Surrogate-model predictions

At the ML-predicted r2SCAN+rVV10 level, a film of AlB2-type ThNi₂(0001) on trigonal SrMg₂Sb₂(0001) (remark: this method failed a lab check: work of separation) shows a work of separation of 2.08 J/m².
According to ML-predicted r2SCAN+rVV10, a film of monoclinic Nb₆C₅(111̄) on cubic Nb₃Pt(111) has a work of separation of 4.32 J/m².